Properties predicted by machine learning for known or invented materials (not simulated directly)

BaIrGe2 (space group Cmcm); ML-DFT (r2SCAN); mean interband ε2 from 800 to 2500 nm 24.8
Zr2TiNbN (space group P4/mmm); ML-DFT (r2SCAN); least unscreened plasma energy over polarisations 4.29 eV